# Neural-network predictions for materials that may not exist

Within ML-r²SCAN, HgInAlO₄ (Imma, No. 74) is found to have a shear modulus of 50 GPa.

Ca₃GeO₂(VO₄)₂ (P2₁/m, No. 11) was studied in ML-HSE06, where its electronic permittivity equals 3.2.

Cu₂ReCl₆ (Pbcm, No. 57) was studied in ML-r²SCAN+rVV10, where its hole mass equals 5 m_e.

amorphous Si45Zn44W11 oxide was studied in ML-r²SCAN (remark: a learned potential made the glass), where its static dielectric constant equals 8.

Within ML-r²SCAN with HSE06 band edges, Ga on the Ta site (GaTa) in Ba₂TaN₃ (P4/nmm, No. 129) (in the growth that favours it most) (remark: further charges may be stable) is found to have a formation energy with Fermi level in mid gap of 2.1 eV.

Within ML-r²SCAN+rVV10, amorphous Hf70Mg17Ta13 oxynitride with 37% N (remark: a learned potential made the glass) is found to have a Young's modulus of 155 GPa.

Ca₅NiPd₄ (Cmcm, No. 63) was studied in ML-r²SCAN, where its bulk modulus equals 55 GPa.

CdGaAsO (P2₁/c, No. 14) was studied in ML-r²SCAN, where its phonon-limited resistivity at 300 K equals 52 μΩ cm.

Within ML-r²SCAN, La6ZnGe2 (Immm) is found to have an estimated band gap of 0.0 eV.

ScPd₆Ru₄(112̄1) (P6/mmm, No. 191) was studied in ML-RPBE, where its adsorption energy of CO by RPBE equals -1.8 eV.

bismuth tungstate (Bi₂WO₆) (Fmm2, No. 42) was studied in ML-r²SCAN+rVV10, where its electron effective mass equals 1.1 electron masses.

A dilute Sr dopant in carbon (C) (P6₃/mmc, No. 194) was studied in ML-r²SCAN+rVV10, where its heat of solution from its element equals 7.5 eV.